Rough figures, taken from calculations and perturbed at random.

Applied to the BiITe/SnSe<sub>2</sub> vdW heterojunction, approximate r2SCAN+rVV10 with HSE06 band edges gives the electron barrier from the lower sheet into the upper as about 0.23 eV.
If approximate HSE is used for the complex formed by oxygen replacing fluorine and oxygen replacing fluorine in cubic CaF<sub>2</sub> (Fm-3m), the resulting binding energy (positive if they attract) (between neutral defects) is about 1.0 eV.
Modelling Sc on Hf's site next to Y on Hf's site in HfO2 (Pca21) with approximate r²SCAN, one finds that the binding energy (positive if they attract) (Sc_Hf(-1) + Y_Hf(-1) → Sc_Hf–Y_Hf(-2)) is about 0.0 eV.
Evaluating the upper bound on the migration barrier (in all three dimensions) for diffusion of interstitial germanium in 4H-SiC (charge state +2) with approximate r²SCAN gives 2.55 eV.
Within the approximate r²SCAN approximation, the transition level above valence band (+2/+1) for the complex formed by oxygen replacing fluorine and a fluorine vacancy in cubic CaF<sub>2</sub> (remark: the host may rearrange around O_F–v_F(+2)) takes the value 0.38 eV.
Within the approximate HSE approximation, the segregation energy (from the interior of In0.5Ga0.5P) for H as an interstitial at the interface of In0.5Ga0.5P on GaAs(001) (1.56×10¹⁴ per cm²) takes the value 0.08 eV.
